Neural-network predictions for possibly hypothetical materials.

According to ML-r2SCAN, PtTc/a-Al<sub>2</sub>O<sub>3</sub> (remark: a learned potential made the glass) has an unrelaxed work of separation of 1.71 J m⁻². According to ML-r2SCAN, MgGa<sub>2</sub>O<sub>4</sub> in Fd-3m (temp. 300 K) has an isotope-pure lattice thermal conductivity (LTC) of 23.3 W/(m·K). At the ML-r2SCAN+rVV10 level, a neutral Ba monovacancy in Ba<sub>3</sub>LaS<sub>4</sub> in Cmmm (at the Ba-rich extreme) shows a formation energy E<sub>f</sub> of 2.75 eV. According to ML-r2SCAN, AgGaSi<sub>2</sub>As<sub>4</sub> in I-4 has a shear modulus of 40.6 GPa. At the ML-r2SCAN with HSE06 band edges level, an Al atom occupying a La lattice site in La<sub>3</sub>GdO<sub>6</sub> in Ia-3 (remark: further charges may be stable) shows a (1+/0) level relative to the valence band maximum of 1.11 eV. At the ML-r2SCAN+rVV10 level, ML PbI<sub>2</sub> supported on Ag(100) shows an unrelaxed work of separation W<sub>sep</sub> of 0.40 J m⁻². According to ML-r2SCAN, melt-quenched amorphous In<sub>0.41</sub>Ga<sub>0.3</sub>Y<sub>0.29</sub>O<sub>1.5</sub> (remark: a learned potential made the glass) has a static relative permittivity of 15.6. According to ML-r2SCAN+rVV10, Pm-3m RuAl(110) on F-43m BAs(110) (remark: this method failed a lab check) has an ideal work of separation of 2.90 J m⁻². According to ML-r2SCAN, Sr2Al8Ge2Ir2Pb in P-6m2 has a shear modulus of 45.0 GPa. According to ML-r2SCAN with HSE06 band edges, a PtSn<sub>2</sub> contact to Ge(001) (remark: this method failed a lab check) has an n-type Schottky barrier of 0.68 eV. At the ML-r2SCAN+U level, NiFe<sub>3</sub>O<sub>5</sub>F in P2<sub>1</sub> shows an estimated VBM–CBM gap of 2.14 eV. At the ML-HSE06 level, Nd<sub>2</sub>CuTiO<sub>6</sub> in P2<sub>1</sub>/c shows an optical permittivity ε<sub>opt</sub> of 4.87.